Pr₃AuRh₂Zn₃ (P6̄2m) | ML-DFT (r2SCAN) | θD 228 K